# Predictions of a model fitted to DFT for materials that may not exist (not calculations)

K2HgGeS4 (I-42m)
functional: ML-r²SCAN shifted to the HSE06 gap
optical absorption edge at 1 μm⁻¹ (direct transitions only): 3.34 eV

MgNd2O4 (P42/m, #84)
functional: ML-r²SCAN+U shifted to the HSE06 gap
optical absorption edge at 1 μm⁻¹ (direct transitions only): 5.33 eV

Sr7CoSb8Au8S24 (P-1, #2)
functional: ML-r²SCAN+rVV10 shifted to the HSE06 gap
optical absorption edge at 1 μm⁻¹ (direct transitions only): 2.27 eV

YAgSnSe3 (P-1, #2)
functional: ML-r²SCAN+rVV10 shifted to the HSE06 gap
optical absorption edge at 1 μm⁻¹ (direct transitions only): 1.97 eV

Fe3H4Bi9O3Cs (P-1, #2)
functional: ML-r²SCAN+rVV10 shifted to the HSE06 gap
optical absorption edge at 1 μm⁻¹ (direct transitions only): 1.09 eV

SrYLiSe2S (R3, #146)
functional: ML-r²SCAN shifted to the HSE06 gap
optical absorption edge at 1 μm⁻¹ (direct transitions only): 3.43 eV

SrGdNaSe3 (Cmcm, #63)
functional: ML-r²SCAN+rVV10 shifted to the HSE06 gap
optical absorption edge at 1 μm⁻¹ (direct transitions only): 2.98 eV

C6H11BrNO2Rh (P-1)
functional: ML-r²SCAN+rVV10 shifted to the HSE06 gap
optical absorption edge at 1 μm⁻¹ (direct transitions only): 4.23 eV

C16H12FNO2S (P-1, #2)
functional: ML-r²SCAN shifted to the HSE06 gap
optical absorption edge at 1 μm⁻¹ (direct transitions only): 3.94 eV

RbIn4As3S2 (P-4m2)
functional: ML-r²SCAN+rVV10 shifted to the HSE06 gap
optical absorption edge at 1 μm⁻¹ (direct transitions only): 1.05 eV

Y2Se2Te (Immm, #71)
functional: ML-r²SCAN+rVV10 shifted to the HSE06 gap
optical absorption edge at 1 μm⁻¹ (direct transitions only): 2.63 eV

BaRhNbO5 (C2/c, #15)
functional: ML-r²SCAN shifted to the HSE06 gap
optical absorption edge at 1 μm⁻¹ (direct transitions only): 2.29 eV